Surrogate-model predictions

1. PbTe(110) with a TiRu(110) overlayer: ML-estimated r2SCAN+rVV10 (remark: this method failed a lab check: work of separation) work of separation 1.89 J/m²